Q: What does ML-r2SCAN meta-GGA give for BaRhSGe2 (P4/nmm)?
A: The intensity reflection coefficient at 550 nm is 42.4 %.